Estimated by a model fitted to DFT

* Fe3Si(111) [Fm-3m] grown on Co2AlSi2(01-11) [P-3m1]: ML-predicted r²SCAN+rVV10 ideal work of separation (W_sep) 3.9 J/m²
* RuAl(110) on top of MgO(001): ML-predicted r²SCAN+rVV10 (remark: this method failed a lab check: a work of adhesion's change between two substrates) separation work 0.95 J/m²
* RuAl(110) [Pm-3m] grown on K2Pt(110) [Fm-3m]: ML-predicted r²SCAN+rVV10 (remark: this method failed a lab check: work of separation) ideal work of separation (W_sep) 1.68 J/m²
* Im-3m Nb(100) on R-3c Al2O3(0001): ML-predicted r²SCAN+rVV10 (remark: this method failed a lab check: work of separation) ideal work of separation (W_sep) 2.31 J/m²
* TiIr3(111) [Pm-3m] grown on Mg3Sb2(0001) [P-3m1]: ML-predicted r²SCAN+rVV10 (remark: this method failed a lab check: work of separation) ideal work of separation (W_sep) 2.23 J/m²
* HfB12(110) [Fm-3m] grown on ThIr5(10-10) [P6/mmm]: ML-predicted r²SCAN+rVV10 ideal work of separation (W_sep) 4.23 J/m²
* LaMg2(100) [Fd-3m] grown on CuAl2(211) [I4/mcm]: ML-predicted r²SCAN+rVV10 ideal work of separation (W_sep) 2.23 J/m²
* C(111) [Fd-3m] grown on CdCl2(0001) [R-3m]: ML-predicted r²SCAN+rVV10 ideal work of separation (W_sep) 0.13 J/m²